Machine-learning estimates, not calculations

Calculations on C2/c Cu6Sn5(001) on Pm-3m SrMnO3(110) with ML-estimated r2SCAN+rVV10 (remark: this method failed a lab check: work of separation) yield an interface separation energy of 1.6 J m⁻².

Calculations on YOF(01-12) [R-3m] with an YSi(010) [Cmcm] overlayer with ML-estimated r2SCAN+rVV10 (remark: this method failed a lab check: work of separation) yield an interface separation energy of 1.1 J m⁻².

Calculations on P4/mmm Sr2Nb5O9(001) on F-43m GaSb(100) with ML-estimated r2SCAN+rVV10 (remark: this method failed a lab check: work of separation) yield an interface separation energy of 1.1 J m⁻².

With ML-estimated r2SCAN+rVV10, we obtain for Fm-3m CoSi2(111) on P4/mbm Nb3B2(100) an interface separation energy of 3.8 J m⁻².

Calculations on Mo2N(101) [I41/amd] with an Ir2P(111) [Fm-3m] overlayer with ML-estimated r2SCAN+rVV10 yield an interface separation energy of 5 J m⁻².

Calculations on P-3m1 Ni2In3(10-10) on Cmcm NiB(010) with ML-estimated r2SCAN+rVV10 yield an interface separation energy of 2.7 J m⁻².

With ML-estimated r2SCAN+rVV10, we obtain for Fm-3m Pd(100) on Pnma Na2S5(110) (remark: this method failed a lab check: work of separation) an interface separation energy of 1.9 J m⁻².

With ML-estimated r2SCAN+rVV10, we obtain for HgCdTe2(001) [P-4m2] [zincblende (100)] with a PtSe2(0001) [P-3m1] overlayer (remark: this method failed a lab check: work of separation) an interface separation energy of 0.3 J m⁻².

Calculations on RuP2(001) [Pnnm] with a SrBiO3(011) [P21/c] overlayer with ML-estimated r2SCAN+rVV10 yield an interface separation energy of 1.5 J m⁻².

Calculations on Ni3Ge(100) [Pm-3m] with a Sr(10-10) [P63/mmc] overlayer with ML-estimated r2SCAN+rVV10 yield an interface separation energy of 2.6 J m⁻².

Calculations on Re(0001) deposited on α-cristobalite-type SiO2(001) with ML-estimated r2SCAN+rVV10 (remark: this method failed a lab check: a work of adhesion's change between two substrates) yield a work of interfacial separation per unit area of 2.6 J m⁻².

With ML-estimated r2SCAN+rVV10, we obtain for FePt(001) [P4/mmm] with an Y3Ge5(010) [Fdd2] overlayer an interface separation energy of 3.4 J m⁻².

Calculations on Ta2C(0001) [P-3m1] with a TaIr3(111) [Pm-3m] overlayer with ML-estimated r2SCAN+rVV10 yield an interface separation energy of 6.1 J m⁻².

Calculations on RhF3(10-14) [R-3c] with a Sc4C3(100) [I-43d] overlayer with ML-estimated r2SCAN+rVV10 yield an interface separation energy of 5.1 J m⁻².

Calculations on Dy(0001) [P63/mmc] with a Ti2GaC(0001) [P63/mmc] overlayer with ML-estimated r2SCAN+rVV10 yield an interface separation energy of 3.1 J m⁻².

Calculations on RbGeI3(100) [Pm-3m] with a ZrRu(100) [Pm-3m] overlayer with ML-estimated r2SCAN+rVV10 (remark: this method failed a lab check: work of separation) yield an interface separation energy of 2.4 J m⁻².

Calculations on Ca3Ti2O7(100) [Cmc21] with a KMgH3(110) [Pm-3m] overlayer with ML-estimated r2SCAN+rVV10 yield an interface separation energy of 0.7 J m⁻².

With ML-estimated r2SCAN+rVV10, we obtain for NaBiO3(0001) [R-3] with an YH2(111) [Fm-3m] overlayer (remark: this method failed a lab check: work of separation) an interface separation energy of 5.8 J m⁻².

Calculations on Ir(001) deposited on HfSiO4(100) with ML-estimated r2SCAN+rVV10 (remark: this method failed a lab check: a work of adhesion's change between two substrates) yield a work of interfacial separation per unit area of 1.1 J m⁻².

With ML-estimated r2SCAN+rVV10, we obtain for Ir3Si(101) [I4/mcm] with an ErMg(110) [Pm-3m] overlayer an interface separation energy of 4.3 J m⁻².

With ML-estimated r2SCAN+rVV10, we obtain for NaTmS2(10-14) [R-3m] with a BaO(100) [Fm-3m] overlayer an interface separation energy of 1.1 J m⁻².

With ML-estimated r2SCAN+rVV10, we obtain for Pmmn Cu3Sn(100) on P63/mmc BaNiO3(10-10) (remark: this method failed a lab check: work of separation) an interface separation energy of 0.8 J m⁻².

Calculations on Y2Si2O7(110) [C2/m] with a Rh2P(111) [Fm-3m] overlayer with ML-estimated r2SCAN+rVV10 (remark: this method failed a lab check: work of separation) yield an interface separation energy of 1 J m⁻².

With ML-estimated r2SCAN+rVV10, we obtain for YSi2(001) [I41/amd] with a Pd4S(110) [P-421c] overlayer an interface separation energy of 4.2 J m⁻².

With ML-estimated r2SCAN+rVV10, we obtain for MgV2O6(001) [C2/m] with a Tc(10-11) [P63/mmc] overlayer (remark: this method failed a lab check: work of separation) an interface separation energy of 1.8 J m⁻².

Calculations on In(101) deposited on Ta2O5(100) with ML-estimated r2SCAN+rVV10 (remark: this method failed a lab check: a work of adhesion's change between two substrates) yield a work of interfacial separation per unit area of 0.5 J m⁻².

Calculations on SrSn(010) [Cmcm] with a CoPt(101) [P4/mmm] overlayer with ML-estimated r2SCAN+rVV10 yield an interface separation energy of 1.8 J m⁻².

With ML-estimated r2SCAN+rVV10, we obtain for Sb2Te2Se(0001) [R-3m] with a Sb(0001) [R-3m] overlayer (remark: this method failed a lab check: work of separation) an interface separation energy of 0.4 J m⁻².

Calculations on P63/mmc MnAs(10-11) on P-62m Pd2Si(0001) with ML-estimated r2SCAN+rVV10 yield an interface separation energy of 2.2 J m⁻².

Calculations on NaTmS2(0001) [R-3m] with a Si(111) [Fd-3m] overlayer with ML-estimated r2SCAN+rVV10 yield an interface separation energy of 0.9 J m⁻².

Calculations on P6/mmm YCo5(10-10) on F-43m GaP(100) with ML-estimated r2SCAN+rVV10 (remark: this method failed a lab check: work of separation) yield an interface separation energy of 3.3 J m⁻².

Calculations on CuAu3(100) [Pm-3m] with an YbHg(110) [Pm-3m] overlayer with ML-estimated r2SCAN+rVV10 yield an interface separation energy of 2.6 J m⁻².